{"compound": "Pd3Rh2", "space_group": "Cmcm, no. 63", "method": "ML-r²SCAN", "direction-averaged coefficient of linear thermal expansion (CLTE) at 300 K [×10⁻⁶ K⁻¹]": 11.4}
{"compound": "Fe2NbAl", "space_group": "Fm-3m", "system": "(110) surface, from the bulk band edges", "method": "ML-r²SCAN", "ionisation energy [eV]": 4.65}
{"compound": "a-La–Si–Y–O–N (18 at.% La, 16.1 at.% Si, 3.4 at.% Y, 58.7 at.% O and 3.7 at.% N)", "method": "an ML model of a learned potential", "mass density [g/cm3]": 4.82}
{"compound": "InRh5Mg4", "space_group": "R-3m, no. 166", "method": "ML-r²SCAN", "formation energy [eV atom⁻¹]": -0.53}